Approximate values from a learned model for real and hypothetical materials (not simulated directly)

| Crystal | Space group | Functional | Remark | Result |
|---|---|---|---|---|
| Os(0001) on TiO2(110) (brookite structure) | - | ML-r²SCAN+rVV10 | this method failed a lab check | interfacial work of adhesion (bounded above by 2γ of the metal) 1.3 J/m^2 |
| triclinic RaCu<sub>4</sub>SiBi<sub>2</sub>O<sub>11</sub> | P1 | ML-r²SCAN shifted to the HSE06 gap | - | refractive index for 589 nm light polarised parallel to the c-axis 2.6 |